ML estimates for possibly hypothetical materials (not first-principles results).

1. potassium phosphide (10-10) (P63/mmc)/gallium arsenide (110) (F-43m): ML-r2SCAN+rVV10 with HSE06 band edges VBO (film − the substrate) 0.71 eV
2. thallium antimony telluride (11-20) (R-3m)/gallium phosphide (110) (F-43m): ML-r2SCAN+rVV10 with HSE06 band edges VBO (film − the substrate) 0.58 eV
3. thallium bismuth sulfide (0001) (R-3m)/silicon carbide (100) (F-43m): ML-r2SCAN+rVV10 with HSE06 band edges VBO (film − the substrate) 0.99 eV
4. indium phosphate (010) (Cmcm)/CuNbO3 (110) (C2/m): ML-r2SCAN+rVV10 with HSE06 band edges VBO (film − the substrate) -2.34 eV
5. sodium chloride (100) (Fm-3m)/calcium selenide (100) (Fm-3m): ML-r2SCAN+rVV10 with HSE06 band edges VBO (film − the substrate) -3.09 eV
6. CaPtO3 (010) (Cmcm)/tin dioxide (110) (P42/mnm): ML-r2SCAN+rVV10 with HSE06 band edges VBO (film − the substrate) 1.71 eV
7. thulium oxysulfide (0001) (P-3m1)/molybdenum disulfide (0001) (P63/mmc): ML-r2SCAN+rVV10 with HSE06 band edges (remark: 4f levels left out) VBO (film − the substrate) -0.20 eV
8. bismuth diselenide (10-1) (C2/m)/bismuth dioxide (001) (C2/c): ML-r2SCAN+rVV10 with HSE06 band edges VBO (film − the substrate) 2.05 eV